Neural-network predictions for real and hypothetical materials

Compound & Symmetry & Case & Theory & Formation energy of a close antisite pair [eV] \\
\hline
CaLa3Ti24Zn8Ag2 & Fmm2, no. 42 & Ag–Ti antisite pair, charge: 0 & ML-r2SCAN & -0.03 \\
CaWF5 & C2/c, no. 15 & Ca–W antisite pair, charge: 0 & ML-r2SCAN+U & 1.44 \\
Zr4V2C5 & P3m1, no. 156 & V–Zr antisite pair, charge: 0 & ML-r2SCAN & 1.03 \\
Ca9Ta4Nb2O24 & P3m1 & Ca and Ta on each other's sites, charge: 0 & ML-r2SCAN & 2.01 \\
Y11Al2Ge8 & I4/mmm & Al and Ge on each other's sites, charge: 0 & ML-r2SCAN & 0.58 \\
Ba3CaIrO6 & R-3c & Ba and Ca on each other's sites, charge: 0 & ML-r2SCAN & 1.99 \\
GeAs4Co8 & F-43m & As and Ge on each other's sites, charge: 0 & ML-r2SCAN+rVV10 & 0.40 \\
HfRu2Ag2 & I4/mmm, no. 139 & Ru–Ag antisite pair, charge: 0 & ML-r2SCAN & 0.82 \\
Sc4TiN5 & Immm, no. 71 & Ti–Sc antisite pair, charge: 0 & ML-r2SCAN & -0.28 \\
In5Sb3Au & P6_3/mcm, no. 193 & Sb–In antisite pair, charge: 0 & ML-r2SCAN & 0.53 \\
cubic Laves phase SrIr2 & - & Ir–Sr antisite pair, charge: 0 & ML-r2SCAN & 4.07 \\
silver ferrite & R-3m, no. 166 & Ag–Fe antisite pair, charge: 0 & ML-r2SCAN & 3.50 \\
Ir2InB2 & Fddd, no. 70 & B–Ir antisite pair, charge: 0 & ML-r2SCAN & 2.81 \\
Gd2Ta6Cu9O24 & P-3m1, no. 164 & Cu–Ta antisite pair, charge: 0 & ML-r2SCAN & 1.97 \\
Nb2CAs & P6_3/mmc, no. 194 & As–Nb antisite pair, charge: 0 & ML-r2SCAN & 7.97 \\
K7NaTaNb7 & Im-3m & Ta and Nb on each other's sites, charge: 0 & ML-r2SCAN & 0.38 \\
C17H16N2 & I4_1, no. 80 & C–H antisite pair, charge: 0 & ML-r2SCAN+rVV10 & 0.74 \\
VPd & Pmma, no. 51 & Pd–V antisite pair, charge: 0 & ML-r2SCAN & 0.74 \\
yttrium scandate & Ibca, no. 73 & Y–Sc antisite pair, charge: 0 & ML-r2SCAN & -0.06 \\
BaPdF6 & R-3 & Ba and Pd on each other's sites, charge: 0 & ML-r2SCAN+U & 6.10 \\
La2SeS2 & Immm, no. 71 & S–Se antisite pair, charge: 0 & ML-r2SCAN & 0.09 \\
HgNiO3 & R-3c, no. 167 & Hg–Ni antisite pair, charge: 0 & ML-r2SCAN+U & 2.23 \\
B2AsP & I-42d, no. 122 & As–P antisite pair, charge: 0 & ML-r2SCAN & 0.04 \\
CeCuCd & P-62m, no. 189 & Cu–Cd antisite pair, charge: 0 & ML-r2SCAN & 0.41 \\